Estimates for ideal, clean interfaces

* Pnna BiNbO4(010) on Pnma LaGaO3(110): ML-r2SCAN+rVV10 interface separation energy 1.13 J/m2
* hexagonal TiSe (10-10)/rhombohedral Sr3V2O8 (0001) stack: ML-r2SCAN+rVV10 (remark: this method failed a lab check: work of separation) interface separation energy 0.26 J/m2
* rhombohedral Ba3P2O8 (0001)/cubic K2SiF6 (111) stack: ML-r2SCAN+rVV10 interface separation energy 0.69 J/m2
* cubic ScPt3 (110)/rhombohedral KHoS2 (0001) stack: ML-r2SCAN+rVV10 (remark: this method failed a lab check: work of separation) interface separation energy 0.5 J/m2
* interface between Os (0001) and MgSiN2 (100): ML-r2SCAN+rVV10 (remark: this method failed its lab check) work of interfacial separation per unit area 2.57 J/m2
* Fm-3m Ni(110) on I41/a CaMoO4(112): ML-r2SCAN+rVV10 (remark: this method failed a lab check: work of separation) interface separation energy 1.29 J/m2
* tetragonal BaHfN2 (001)/cubic SrO (100) stack: ML-r2SCAN+rVV10 interface separation energy 0.49 J/m2
* cubic Fe3Al (111)/hexagonal Zr5Al3C (0001) stack: ML-r2SCAN+rVV10 interface separation energy 3.53 J/m2
* rhombohedral RbNdS2 (10-14)/cubic CsAu (110) stack: ML-r2SCAN+rVV10 interface separation energy 0.43 J/m2
* cubic Cu (110)/cubic Cs2PbCl6 (100) stack: ML-r2SCAN+rVV10 (remark: this method failed a lab check: work of separation) interface separation energy 0.4 J/m2
* cubic NbIr3 (110)/cubic KI (110) stack: ML-r2SCAN+rVV10 (remark: this method failed a lab check: work of separation) interface separation energy 1.03 J/m2
* hexagonal Ti2GaN (0001)/cubic NdHg (110) stack: ML-r2SCAN+rVV10 interface separation energy 2.8 J/m2
* interface between Ga (010) and Hf-terminated HfB2 (0001): ML-r2SCAN+rVV10 (remark: this method has passed no lab check, and failed one on pairs that react) work of interfacial separation per unit area 3.68 J/m2
* Cmcm BaPd(010) on P-3m1 Sc2C(01-11): ML-r2SCAN+rVV10 interface separation energy 1.03 J/m2
* hexagonal Lu (10-10)/monoclinic YTaO4 (001) stack: ML-r2SCAN+rVV10 (remark: this method failed a lab check: work of separation) interface separation energy 1.99 J/m2
* interface between Rh (111) and corundum-structured Al2O3 (11−20): ML-r2SCAN+rVV10 (remark: this method failed a lab check: a work of adhesion's change between two substrates) work of interfacial separation per unit area 1.68 J/m2